Approximate values from a learned model for real and hypothetical materials

We ran ML-r2SCAN on Ca2Pd2Ag3 [C2/m] and found that its Young's modulus is 64 GPa. When Sn₂Ti₃Zr₅O₂₀ [P1̄] is calculated with ML-r2SCAN+rVV10, the Young's modulus is 239 GPa.